{"formula": "Tl2Sb2O(PO4)2", "sg": "P2_1, monoclinic", "xc": "ML-r²SCAN", "electronic permittivity": 3.56}
{"formula": "Ca2Cu2ZrS5", "sg": "C2/m, monoclinic", "xc": "ML-HSE06", "electronic permittivity": 6.99}
{"formula": "CaZr2SnN4", "sg": "I-42m, tetragonal", "xc": "ML-r²SCAN", "electronic permittivity by r2SCAN": 10.1}
{"formula": "TmCuO2", "sg": "P2/c, monoclinic", "xc": "ML-r2SCAN and HSE06", "electronic permittivity": 4.42}
{"formula": "InOCl", "sg": "Pmmn", "xc": "ML-HSE06", "electronic permittivity": 3.31}
{"formula": "Sr2Rh2Se2O11", "sg": "P2_1/m, monoclinic", "xc": "ML-r²SCAN", "electronic permittivity": 4.39}
{"formula": "RbSbSiS4", "sg": "P21/m", "xc": "ML-r2SCAN+rVV10 and PBEsol", "electronic permittivity": 5.53}
{"formula": "CaLaY3O7", "sg": "P21", "xc": "ML-r²SCAN", "electronic permittivity by r2SCAN": 3.94}